Estimated by a model fitted to DFT

Crystal	Method	Remark	Result
Pnma Ni3B(001) covered by P6/mmm YCu5(10-10)	ML-predicted r²SCAN+rVV10	-	work of separation per unit area 3.86 J/m2
Ir(111) on CoSi(110) (FeSi structure)	ML-predicted r²SCAN+rVV10	this method has passed no lab check, and failed one on pairs that react	interface separation energy 4.06 J/m2
P6/mmm NbAu2(10-10) on F-43m ScAuSn(110)	ML-predicted r²SCAN+rVV10	this method failed a lab check: work of separation	work of separation per unit area 3.29 J/m2
Pnnm NiSb2(110) on Pnma FeB(210)	ML-predicted r²SCAN+rVV10	-	work of separation per unit area 2.47 J/m2
P4/mmm CuAu(001) on Pm-3m SrTl(100)	ML-predicted r²SCAN+rVV10	-	work of separation per unit area 2.51 J/m2
Pa-3 PdSb2(100) covered by Fm-3m LaSe(100)	ML-predicted r²SCAN+rVV10	-	work of separation per unit area 1.55 J/m2
Cmc21 Si2N2O(110) covered by P6/mmm HfB2(11-20)	ML-predicted r²SCAN+rVV10	this method failed a lab check: work of separation	work of separation per unit area 2.65 J/m2
P4/mmm TaRu(110) on Fm-3m TiN(100)	ML-predicted r²SCAN+rVV10	-	work of separation per unit area 3.06 J/m2
Im-3m Na(100) on Immm Na2PtO2(001)	ML-predicted r²SCAN+rVV10	this method failed a lab check: work of separation	work of separation per unit area 0.56 J/m2
Fm-3m Rh2P(100) covered by P63/mmc Re(10-10)	ML-predicted r²SCAN+rVV10	-	work of separation per unit area 5.51 J/m2
C49-structured HfSi2(111)/Rh(001) interface	ML-predicted r²SCAN+rVV10	this method has passed no lab check, and failed one on pairs that react	interface separation energy 5.12 J/m2
R-3m Sr2NBr(10-14) covered by I4/mcm CuAl2(101)	ML-predicted r²SCAN+rVV10	this method failed a lab check: work of separation	work of separation per unit area 1.34 J/m2
Pm-3n Nb3Ge(111) on Fm-3m CoSi2(111)	ML-predicted r²SCAN+rVV10	-	work of separation per unit area 4.1 J/m2
Ba(110) on Ta-ended TaN(10−12) (tungsten carbide structure)	ML-predicted r²SCAN+rVV10	this method has passed no lab check, and failed one on pairs that react	interface separation energy 1.9 J/m2
C-terminated tungsten carbide-structured WC(0001)/Rh(111) interface	ML-predicted r²SCAN+rVV10	this method has passed no lab check, and failed one on pairs that react	interface separation energy 5.58 J/m2
Pm-3m BaSnO3(100) covered by Fddd SrN6(001)	ML-predicted r²SCAN+rVV10	-	work of separation per unit area 0.62 J/m2
I4/mcm W5Si3(110) covered by Im-3m Na(110)	ML-predicted r²SCAN+rVV10	-	work of separation per unit area 1.51 J/m2
P63/mmc AuSn(10-10) covered by Cmcm TaB(010)	ML-predicted r²SCAN+rVV10	-	work of separation per unit area 3.25 J/m2
rock salt-structured SrO(001)/Ba(110) interface	ML-predicted r²SCAN+rVV10	this method failed a lab check: a work of adhesion's change between two substrates	interface separation energy 0.45 J/m2
C2/m TiO(20-1) covered by Fm-3m Ca(111)	ML-predicted r²SCAN+rVV10	-	work of separation per unit area 1.52 J/m2
Fm-3m SrCl2(111) covered by P63/mmc Ti3Al(0001)	ML-predicted r²SCAN+rVV10	this method failed a lab check: work of separation	work of separation per unit area 0.74 J/m2
P-3c1 Mg4Ta2O9(0001) covered by Cmce Bi2TeO6(110)	ML-predicted r²SCAN+rVV10	-	work of separation per unit area 1.61 J/m2
I-42m Cu2CdSiTe4(001) covered by Fm-3m Ir(100)	ML-predicted r²SCAN+rVV10	this method failed a lab check: work of separation	work of separation per unit area 2.73 J/m2
P4/nmm LaOBr(001) covered by Fm-3m Co2MnSn(110)	ML-predicted r²SCAN+rVV10	this method failed a lab check: work of separation	work of separation per unit area 0.34 J/m2